Ba6Sr8Ni (R-3, rhombohedral) was studied in ML-r²SCAN, where its plasma frequency ω_p equals 1.26 eV.
Within ML-r²SCAN, PdCu2Zn8 (Pnnm, orthorhombic) is found to have a plasma frequency ω_p of 7.13 eV.
Within ML-r²SCAN, Y2RuGaN (P4/mmm, tetragonal) is found to have a plasma frequency ω_p of 4.88 eV.
V5MoNb4 (Cmm2, orthorhombic) was studied in ML-r²SCAN, where its plasma frequency ω_p equals 5.29 eV.
Within ML-r²SCAN, Sc2Ru3Ta (R-3m, rhombohedral) is found to have a plasma frequency ω_p of 4.13 eV.
Within ML-r²SCAN, Ta2FeRu5B2 (Fmm2, orthorhombic) is found to have a plasma frequency ω_p of 2.40 eV.
SrFe4C3 (P4/mmm) was studied in ML-r²SCAN, where its plasma frequency ω_p equals 2.07 eV.
H4PtIn3 (P3m1, trigonal) was studied in ML-r²SCAN, where its plasma frequency ω_p equals 5.22 eV.
Within ML-r²SCAN+rVV10, La4YAs5 (I4/m, tetragonal) is found to have a plasma frequency ω_p of 0.57 eV.
Within ML-r²SCAN, Zr2V2Rh2ZnAl (P-4m2, tetragonal) is found to have a plasma frequency ω_p of 1.83 eV.
Within ML-r²SCAN, Co2Si (P4/mmm) is found to have a plasma frequency ω_p of 4.64 eV.
Cr12LaAs3 (P1, triclinic) was studied in ML-r²SCAN, where its plasma frequency ω_p equals 0.97 eV.
Y4Ir3Ga (Pmm2, orthorhombic) was studied in ML-r²SCAN, where its plasma frequency ω_p equals 2.96 eV.
Ce10N11S3 (P2/m, monoclinic) was studied in ML-r²SCAN+rVV10, from the Fermi surface, where its mean plasma energy ħω_p equals 0.44 eV.
Th3Rh2PtIn3 (P-62m, hexagonal) was studied in ML-r²SCAN, where its plasma frequency ω_p equals 3.08 eV.
SrPdIn6 (P4/mmm, tetragonal) was studied in ML-r²SCAN, from the Fermi surface, where its mean plasma energy ħω_p equals 5.24 eV.
La2Ir2CuSi3 (Amm2, orthorhombic) was studied in ML-r²SCAN, where its plasma frequency ω_p equals 3.27 eV.
Sc8RuAu2 (Immm) was studied in ML-r²SCAN, where its plasma frequency ω_p equals 1.90 eV.
Within ML-r²SCAN, V10GaCuRh8 (P31m) is found to have a plasma frequency ω_p of 2.39 eV.
TiNiPd2 (P4/mmm) was studied in ML-r²SCAN, where its plasma frequency ω_p equals 2.55 eV.
Sc7SbP2 (I4/mmm, tetragonal) was studied in ML-r²SCAN, where its plasma frequency ω_p equals 2.52 eV.
WMnRuNa (F-43m, cubic) was studied in ML-r²SCAN, where its plasma frequency ω_p equals 3.08 eV.
Within ML-r²SCAN, Mg8Zn3Ge2 (Cmmm, orthorhombic) is found to have a plasma frequency ω_p of 3.91 eV.
Within ML-r²SCAN+rVV10, Ba3Te2Cl (C2/m) is found to have a plasma frequency ω_p of 2.76 eV.
Ir2Zn3Sn5 (P4/mmm, tetragonal) was studied in ML-r²SCAN, where its plasma frequency ω_p equals 3.97 eV.
Ca2Pd2Bi (Amm2, orthorhombic) was studied in ML-r²SCAN, where its plasma frequency ω_p equals 3.54 eV.
YBi4Al3 (Pmma, orthorhombic) was studied in ML-r²SCAN, where its plasma frequency ω_p equals 3.09 eV.
Within ML-r²SCAN, Ba3CaAl4 (P4/mmm, tetragonal) is found to have a plasma frequency ω_p of 3.57 eV.
Ca9Mg15TiMo8 (Cmmm, orthorhombic) was studied in ML-r²SCAN, where its plasma frequency ω_p equals 2.53 eV.
Within ML-r²SCAN+rVV10, Ba2RhPt (Cm, monoclinic) is found to have a plasma frequency ω_p of 2.37 eV.
Within ML-r²SCAN, Pd6BeSb2 (P-62m, hexagonal) is found to have a plasma frequency ω_p of 4.50 eV.
Rh2PtGa3 (P-3m1, trigonal) was studied in ML-r²SCAN, where its plasma frequency ω_p equals 5.20 eV.